Neural-network predictions for known or invented materials (not first-principles results).

Compound	Symmetry	Functional	Remark	Result
I-42d CuBS2(110) on P4132 Ta3Al2C(110)	-	ML-r2SCAN+rVV10	this method failed a lab check	work per unit area to separate the interface into two free surfaces 1.95 J/m2
K2Li8O5	P4/nmm	ML-DFT-r2SCAN	-	estimated electronic band gap 4.37 eV
amorphous Te–Al–P–O (19.4 at.% Te, 7.4 at.% Al, 6.7 at.% P and 66.6 at.% O)	-	ML-r2SCAN+rVV10	a learned potential made the glass	modulus of elasticity in tension 51.6 GPa
Cu2ZnSiTeP3	Cm	ML-r2SCAN+rVV10	-	bulk modulus 86 GPa